ML estimates for possibly hypothetical materials (not first-principles results).

ML-DFT (r2SCAN) run on orthorhombic PtSb [No. 69] finished: stiffness coefficient c13 = 102 GPa
ML-r2SCAN+rVV10 and r2SCAN run on tetragonal Zn2TeSe [No. 122] finished: stiffness coefficient c13 = 47 GPa
ML-r2SCAN+rVV10 run on PtIrSe4 [P2/m] finished: stiffness coefficient c13 = 37 GPa
ML-DFT (r2SCAN) run on tetragonal ZrMn3Ir4 [No. 123] finished: stiffness coefficient c13 = 178 GPa